BiS3 in Pmmn by ML-r2SCAN+rVV10 → imaginary dielectric function ε$_2$ (interband only) at 5 eV 9
Zn$_4$Cd$_3$InTe$_6$Se$_2$ in P1, no. 1, Zn-on-Te antisite ($\mathrm{Zn_{Te}}$), in the growth that favours it most by ML-r2SCAN+rVV10 with HSE06 band edges (remark: further charges may be stable) → charge-state +1 formation energy (E$_F$ at the VB maximum) 2.0 eV
Tl$_2$TiGeO$_6$ in P$\bar{1}$, no. 2 by ML-r2SCAN+U → DFT+SOC formation energy -1.8 eV per atom
La$_3$AsSe$_2$S in R$\bar{3}$, no. 148 by ML-r2SCAN+rVV10 → speed of longitudinal sound waves 4.2 km s⁻¹